Approximate values from a learned model for materials that may not exist

| Formula | Symmetry | System | Functional | Result |
|---|---|---|---|---|
| Ta<sub>2</sub>V<sub>2</sub>As<sub>9</sub>S<sub>9</sub> | C2/c, #15 | evaluated at temperature T = 300 K | ML-r2SCAN+rVV10 | four phonon percent of heat carrying phonons scattering 5.8 |
| cubic Si(100) covered by monoclinic Nb<sub>6</sub>C<sub>5</sub>(110) | - | - | ML-r2SCAN+rVV10 | shortest distance across 2.01 Å |